1. Ni3PtSe8 in R-3m, rhombohedral: ML-r2SCAN+rVV10 volume 20 Å³ per atom